Machine-learning estimates, not calculations

Mo(110) on RuO2(100) (rutile structure); ML-estimated r2SCAN+rVV10 (remark: this method has passed no lab check, and failed one on pairs that react); work of separation 4.25 J/m²